Estimates, from a fitted model

Does anyone have the ML-estimated elastic constant C11 of Cs0.08Rb0.92 handy?
It's 3.64 GPa.
Does anyone have the ML-estimated highest phonon frequency ω_max of AgKSe4 handy?
It's 249 cm⁻¹.
Does anyone have the ML-estimated atomic volume of Ba2SiO3F2 handy?
It's 16.26 Å^3.
Does anyone have the ML-estimated atomic volume of PrHf2Si2C handy?
It's 18.03 Å^3.